# Learned estimates of DFT results for possibly hypothetical materials (not first-principles results)

Q: What does ML-r²SCAN+rVV10 give for TaTiSiBi2S9 (R3m, rhombohedral)?
A: The widest phonon gap is 30 cm-1.

Q: What does ML-r²SCAN give for HfRuCuIn (F-43m)?
A: The interband ε2 (0.75 eV) is 31.4.

Q: What does ML-r²SCAN+rVV10 with HSE06 band edges give for Pnma Ca2Sn(100) on C2/c ZnSiO3(110), fit 2?
A: The conduction offset (film less substrate) is -0.56 eV.

Q: What does ML-r²SCAN shifted to the HSE06 gap give for Rb2BiBF12 (I4/mcm, tetragonal)?
A: The refractive index at 589 nm is 1.47.

Q: What does ML-r²SCAN give for Zr5Bi3S (P63/mcm, hexagonal)?
A: The interband ε2 (0.5 eV) is 66.

Q: What does ML-r²SCAN give for hafnium(IV) sulfate (R3, rhombohedral)?
A: The isochoric specific heat at 298 K is 0.468 J/(g K).

Task: estimate the ML-HSE06+D3 result for RuTa2 (P63/mmc, hexagonal).
Answer: density 16.1 g/cm³

Task: estimate the ML-r²SCAN result for ordered CaIn0.2Ga0.8 (P4/mmm, tetragonal).
Answer: Poisson ratio 0.232